Properties predicted by machine learning for real and hypothetical materials (not simulated directly).

ML-r2SCAN run on HfPdAg (I4mm), (101) surface finished: surface energy γ = 1.92 J/m2
ML-r2SCAN run on monoclinic La6P5Te (C2/m, #12) finished: E_form = -1.88 eV per atom
ML-r2SCAN with HSE06 band edges run on Ti3Ga on GaAs(001) (remark: this method failed a lab check) finished: E_c − E_F at the interface = 0.53 eV
ML-HSE06 run on tetragonal ordered BeTe0.75Se0.25 (P-4m2, #115), (1 1 4) surface plane, from the bulk band edges finished: ionisation energy = 5.71 eV
ML-r2SCAN run on LaPd2Sn2 (P21/m) finished: Drude plasma frequency = 4.45 eV
ML-r2SCAN+rVV10 run on cubic Na2Co3NbO8 (P4_332, #212), point defect V_{O}[0], O-rich finished: defect formation energy = 4.12 eV
ML-HSE06 run on orthorhombic LaAcO2Te (Cmcm, #63) finished: ion-clamped dielectric constant = 5.51
ML-r2SCAN run on tetragonal AuCd2GaSe4 (I-42m, #121) (remark: without LO-TO splitting) finished: ω_max(Γ) = 229 cm^-1
ML-r2SCAN with HSE06's shift run on amorphous La46Si44Ti10 oxide (remark: a learned potential made the glass; this method failed a lab check) finished: predicted Tauc optical gap = 4.82 eV
ML-r2SCAN with HSE06's shift run on a-Si82Ge18 (remark: a learned potential made the glass; this method failed a lab check) finished: predicted Tauc optical gap = 1.28 eV
ML-r2SCAN run on monoclinic Zr3C2O (C2/m, #12), (3 1 0) surface plane finished: energy of fluorine adsorption with the regularized-restored SCAN (r²SCAN) functional = -2.41 eV
ML-HSE06 run on amorphous As48Ge7Si8S37 (remark: a learned potential made the glass) finished: predicted E_g (without band tails) = 2.20 eV
ML-r2SCANh run on triclinic HgTiO3 (P-1, #2) finished: ion-clamped dielectric constant = 4.91
ML-r2SCAN run on trigonal Rb3InV2O8 (P-3m1, #164), (01-12) surface plane finished: surface energy γ = 0.48 J/m2
ML-r2SCAN run on rhombohedral TaZr3 (R-3m, #166) finished: E_form = 0.10 eV per atom
ML-r2SCAN run on Nb2GaSb (P63/mmc) finished: r2SCAN plasma frequency = 2.37 eV
ML-r2SCAN run on monoclinic Sr4Zr2Sn2Se11 (P2_1, #4), at 300 K finished: phonon thermal conductivity of the isotopically pure crystal = 0.65 W/m-K
ML-r2SCAN+U run on orthorhombic Hg2TiO4 (Fddd, #70) finished: m_h = 2.00 m_0
ML-r2SCAN run on a-Si0.84Sc0.12Al0.04O1.08N0.56 (remark: a learned potential made the glass) finished: formation energy per atom = -2.28 eV per atom
ML-r2SCAN with hybrid band edges run on amorphous Al0.7Ti0.3O1N0.43 on GaN (remark: a learned potential made the glass; this method failed a lab check) finished: electron barrier height = 1.10 eV
ML-r2SCAN+rVV10 run on MgCd5Te4Se2 (P4/mmm), temperature: 300 finished: κ_L (avg., isotopically pure, 300 K, r2SCAN-BTE) = 1.81 W/m-K
ML-r2SCAN+U run on cubic K3CrF6 (Fm-3m, #225) finished: m_h = 38 m_0
ML-r2SCAN+rVV10 run on Nb3Te (110) [Pm-3n]/YAlO3 (100) [Pnma] stack (remark: this method failed a lab check) finished: interface separation energy = 2.29 J/m2
ML-r2SCAN with HSE06's shift run on amorphous Hf60Mo40 oxide (remark: a learned potential made the glass; this method failed a lab check) finished: predicted Tauc optical gap = 3.97 eV
ML-r2SCAN+rVV10 run on BaMgSnTe3 (P21/m) (remark: without LO-TO splitting) finished: ω_max(Γ) = 275 cm^-1
ML-r2SCAN run on tetragonal Rb2HgO2 (I4/mmm, #139) finished: low-frequency dielectric constant = 6.16
ML-r2SCAN, quasi-harmonic to first order run on monoclinic ordered KGa0.5Al0.5Se2 (C2/c, #15) finished: mean linear thermal expansion coefficient at room temperature from r2SCAN = 24.6 ppm/K
ML-r2SCAN with HSE06 band edges run on orthorhombic Ag2HgSiS4 (Pmn2_1, #31), point defect K_{Hg}, in the growth that favours it most (remark: further charges may be stable) finished: formation energy (E_F = E_g/2) = 0.68 eV
ML-DD-RSH-CAM run on orthorhombic Y2ZnS4 (Pnma, #62), point defect Zn_{S} (remark: further charges may be stable) finished: acceptor ionization energy (0/−) = 3.73 eV
ML-HSE06 run on tetragonal Cu2WSe4 (I-42m, #121), (1 0 1) surface plane, from the bulk band edges finished: ionisation energy = 5.68 eV
ML-r2SCAN run on tetragonal IrSiP3 (P-4n2, #118) finished: m_e* = 0.51 m_0
ML-r2SCAN+rVV10 run on a-Se62As32Sb6 (remark: a learned potential made the glass) finished: formation energy per atom = -0.04 eV per atom